ML-r2SCAN+rVV10 and r2SCAN gives cubic rubidium hexabromotellurate(IV) (space group Fm-3m) a strongest infrared line's intensity of 841 km/mol.
ML-r²SCAN gives monoclinic Cd1 Nd2 O6 Ru1 (space group P2_1/c) a volume of 13 Å³/atom.
ML-r2SCAN+U+rVV10 predicts that rhombohedral B8 Mg3 O24 Tc1 Zr4 (space group R-3) has a longitudinal sound speed of 7.9 km/s.
ML-r2SCAN+rVV10 predicts that Er4SbSe3 (space group I4/mmm) has a reflectance (450 nm) of 21 %.
ML-r²SCAN predicts that BaAu4Sn2 (space group I4/mcm) has an absorption of a small sphere in water (400 to 700 nm) of 17 μm²/μm³.
ML-r2SCAN+rVV10 with HSE06 band edges gives a R-3m PdCoO2(0001) contact on Fm-3m LiBr(100) (remark: this method failed a lab check) a hole barrier of 4.0 eV.
ML-r²SCAN gives cubic Cu20 V2 W1 (space group Fd-3m) an interband ε2 (1 eV) of 58.
ML-r²SCAN predicts that Ca4InSc (space group C2/c) has a reflectance (650 nm) of 65 %.